Properties predicted by machine learning for real and hypothetical materials.

ML-RPBE run on ordered RhPd2Ge2.875Si0.125(100) slab (space group P1) finished: adsorption energy of H by RPBE = 0.0 eV
an ML model of the study of adsorption in HSE06 (starting from r²SCAN's structures) run on SnHICl2 (space group R3m), (10-17) surface finished: adsorption energy of OH by HSE06 = 1.5 eV
an ML model of the study of adsorption in HSE06+D4 (starting from r²SCAN+rVV10's structures) run on TcSnBi14As8S12(10-11) slab (space group P3m1) finished: adsorption energy of H by HSE06+D4 = -0.2 eV
an ML model of the study of adsorption in HSE06 (starting from r²SCAN+rVV10's structures) run on RhC2(01-11) slab (space group P-3m1) finished: adsorption energy of CO by HSE06 = -1.2 eV
an ML model of the study of adsorption in HSE06+D4 (starting from r²SCAN's structures) run on ordered Hf0.5Ti0.5O2(001) slab (space group I41/a) finished: adsorption energy of H by HSE06+D4 = 0.4 eV
ML-r2SCAN run on Mo3B(210) slab (space group Pm-3n) finished: adsorption energy of COOH by r2SCAN = -2.1 eV
ML-RPBE run on PdBaO3(010) slab (space group C2/c) finished: adsorption energy of N by RPBE = 2.0 eV
ML-r2SCAN run on Hg3Pt5(010) slab (space group Cmmm) finished: adsorption energy of H by r2SCAN = -0.4 eV